Mg₂VCu₅Rh₂Au₆ (P1) was studied in ML-r2SCAN meta-GGA, where its shear modulus G equals 44.2 GPa.
Within ML-r2SCAN meta-GGA, Y2AuAlC (P4/mmm) is found to have a shear modulus G of 62 GPa.
Within ML-r2SCAN+rVV10, Ba2PdPt3Bi4 (P-4m2) is found to have a shear modulus G of 21.7 GPa.
In2Sn4Bi (C2/m) was studied in ML-r2SCAN meta-GGA, where its shear modulus G equals 10.0 GPa.
SrCo₂AsB (Cm) was studied in ML-r2SCAN meta-GGA, where its shear modulus G equals 56 GPa.
FeCoCuGe2 (Pmma) was studied in ML-r2SCAN meta-GGA, where its shear modulus G equals 80 GPa.
Within ML-DFT (PBEsol), YRe4P2 (P42/mnm) is found to have a shear modulus G of 117 GPa.
Within ML-r2SCAN meta-GGA, Mg₂MnSc₃S₈ (C2/m) is found to have a shear modulus G of 26.0 GPa.
Mg₂ZnIn₈Ag₃ (P4/mmm) was studied in ML-r2SCAN meta-GGA, where its shear modulus G equals 13.6 GPa.
ScGaSiO₅ (C2/m) was studied in ML-r2SCAN meta-GGA, where its shear modulus G equals 75 GPa.
Within ML-r2SCAN meta-GGA, Ca₃In₂As₄ (Cc) is found to have a shear modulus G of 24.6 GPa.
Ni11V8Se32 (P-1) was studied in ML-r2SCAN+U, where its shear modulus G equals 19.8 GPa.